Surrogate-model predictions

Q: What does ML-r2SCAN+rVV10 give for the hexagonal NbAu2(11-20)/cubic LaRu2(110) interface?
A: The W_sep is 3.82 J m⁻².

Task: estimate the ML-r2SCAN+rVV10 result for the cubic Au(111)/orthorhombic MoP2(010) interface.
Answer: W_sep 1.58 J m⁻²

Task: estimate the ML-r2SCAN+rVV10 result for the cubic TaC(100)/tetragonal Hf5Te4(100) interface.
Answer: W_sep 0.66 J m⁻²

Q: What does ML-r2SCAN+rVV10 give for P63/mmc AuSn(10-11) on Immm V3B4(112)?
A: The W_sep is 2.3 J m⁻².

Q: What does ML-r2SCAN+rVV10 give for the hexagonal Ru(0001)/hexagonal BaNiO3(10-10) interface (remark: this method failed a lab check: work of separation)?
A: The W_sep is 1.41 J m⁻².

Task: estimate the ML-r2SCAN+rVV10 result for the trigonal Ti2O(0001)/GaSe(0001) (P-6m2) interface (remark: this method failed a lab check: work of separation).
Answer: W_sep 1.51 J m⁻²

Task: estimate the ML-r2SCAN+rVV10 result for the rhombohedral Y2C(10-14)/cubic HfB12(110) interface.
Answer: W_sep 3.67 J m⁻²

Task: estimate the ML-r2SCAN+rVV10 result for the orthorhombic Sr2PdO3(001)/tetragonal MgF2(100) interface.
Answer: W_sep 0.38 J m⁻²